Estimated by a model fitted to DFT

We ran estimated r²SCAN+rVV10 on PrPt2(111) (Fd-3m) deposited on TaS2(0001) (P63/mmc) and found that its work of separation is 2.3 J/m².
We ran estimated r²SCAN+rVV10 on Cu2GeS3(010) (Cc) deposited on Cu2WS4(001) (I-42m) and found that its work of separation is 0.24 J/m².
When CoPt(001) (P4/mmm) deposited on Rh2P(111) (Fm-3m) is calculated with estimated r²SCAN+rVV10, the work of separation is 3.01 J/m².
When Ti(0001) (P63/mmc) deposited on Gd3NbO7(100) (Cmcm) is calculated with estimated r²SCAN+rVV10 (remark: this method failed a lab check: work of separation), the work of separation is 2.73 J/m².
We ran estimated r²SCAN+rVV10 on Mo2B(101) (I4/mcm) deposited on AlSb(110) (F-43m) (remark: this method failed a lab check: work of separation) and found that its work of separation is 2.55 J/m².
When LiTl(110) (Pm-3m) deposited on CdS(11-20) (P63mc) is calculated with estimated r²SCAN+rVV10 (remark: this method failed a lab check: work of separation), the work of separation is 0.87 J/m².
When Ag(001) on NiSi(111) (MnP structure) is calculated with estimated r²SCAN+rVV10 (remark: this method has passed no lab check, and failed one on pairs that react), the work of separation is 2.18 J/m².
We ran estimated r²SCAN+rVV10 on TiGa3(112) (I4/mmm) deposited on NbRu(111) (P4/mmm) and found that its work of separation is 3.9 J/m².